At the ML-r2SCAN+rVV10 shifted to the HSE06 gap level, C8H18O2S (P-1) shows a refractive index at long wavelengths of 1.583. According to ML-r2SCAN+rVV10 shifted to the HSE06 gap, C8H6N6NiMg (C2/c) has a refractive index at long wavelengths of 1.69. According to ML-r2SCAN+rVV10 shifted to the HSE06 gap, La3AgGeS7 (P63) has a refractive index at long wavelengths of 2.55. At the ML-r2SCAN+U shifted to the HSE06 gap level, BaFeAsO6 (P312) shows a refractive index at long wavelengths of 2.18. According to ML-r2SCAN+U shifted to the HSE06 gap, BaHgMoO6 (P312) has a refractive index at long wavelengths of 2.27. According to ML-r2SCAN shifted to the HSE06 gap, BaNi(TeO4)2 (P-1) has a refractive index at long wavelengths of 1.90. At the ML-r2SCAN shifted to the HSE06 gap level, K5Pr4Zr4O16F (I-4) shows a refractive index at long wavelengths of 1.89. At the ML-r2SCAN+U shifted to the HSE06 gap level, Mn2HfF8 (C2/m) shows a refractive index at long wavelengths of 1.508. At the ML-r2SCAN+rVV10 shifted to the HSE06 gap level, Rb2MoS4 (Pnma) shows a refractive index at long wavelengths of 2.32. According to ML-r2SCAN shifted to the HSE06 gap, BRuO4 (I41/a) has a refractive index at long wavelengths of 3.15. According to ML-r2SCAN+rVV10 shifted to the HSE06 gap, Lu2Sc2C3 (I213) has a refractive index at long wavelengths of 3.57. According to ML-r2SCAN shifted to the HSE06 gap, alpha-Bi2B8O15 has a refractive index at long wavelengths of 1.70. At the ML-r2SCAN shifted to the HSE06 gap level, La2CaF8 (Imm2) shows a refractive index at long wavelengths of 1.546. According to ML-r2SCAN+U shifted to the HSE06 gap, Ca2FePO6 (R3) has a refractive index at long wavelengths of 1.92. According to ML-r2SCAN shifted to the HSE06 gap, Ti3Sb5RhO16 (P1) has a refractive index at long wavelengths of 2.32. At the ML-r2SCAN shifted to the HSE06 gap level, LaPuO5 (C2/c) shows a refractive index at long wavelengths of 2.16. According to ML-r2SCAN+U+rVV10 shifted to the HSE06 gap, MoSeCl4 (P-1) has a refractive index at long wavelengths of 2.29. According to ML-r2SCAN+U+rVV10 shifted to the HSE06 gap, LiCsFe2Cl8 (C2/m) has a refractive index at long wavelengths of 1.75. According to ML-r2SCAN shifted to the HSE06 gap, Ba2FeScAsS3 (P4/nmm) has a refractive index at long wavelengths of 2.84. According to ML-r2SCAN+rVV10 shifted to the HSE06 gap, SrMn2OTe2 (Pmmn) has a refractive index at long wavelengths of 2.53. According to ML-r2SCAN shifted to the HSE06 gap, AcBeH5 (R-3c) has a refractive index at long wavelengths of 2.26. According to ML-r2SCAN+U shifted to the HSE06 gap, BaMnSnF6 (P3) has a refractive index at long wavelengths of 1.68. At the ML-r2SCAN shifted to the HSE06 gap level, Mg2CdSe3 (Fdd2) shows a refractive index at long wavelengths of 2.20. According to ML-r2SCAN shifted to the HSE06 gap, LaZr4O9 (P1) has a refractive index at long wavelengths of 2.58. At the ML-r2SCAN+rVV10 shifted to the HSE06 gap level, CsCrPuCl5 (C2/c) shows a refractive index at long wavelengths of 1.78. According to ML-r2SCAN+rVV10 shifted to the HSE06 gap, K6Po2O (P-3m1) has a refractive index at long wavelengths of 2.07. At the ML-r2SCAN+rVV10 shifted to the HSE06 gap level, Ba2TiGeO6 (Pm-3m) shows a refractive index at long wavelengths of 2.20. According to ML-r2SCAN+U shifted to the HSE06 gap, Li5VO4F (Cc) has a refractive index at long wavelengths of 1.71. According to ML-r2SCAN+rVV10 shifted to the HSE06 gap, Ba6ZnSn2Te10S3 (P-1) has a refractive index at long wavelengths of 2.83. According to ML-r2SCAN shifted to the HSE06 gap + spin-orbit coupling, Bi2B8Te15 (P21) has a refractive index at long wavelengths of 3.46. At the ML-r2SCAN+rVV10 shifted to the HSE06 gap level, Sr3GeS4 (Pm) shows a refractive index at long wavelengths of 2.46. According to ML-r2SCAN shifted to the HSE06 gap, K5Ac2Si4O13F (P21/m) has a refractive index at long wavelengths of 1.62.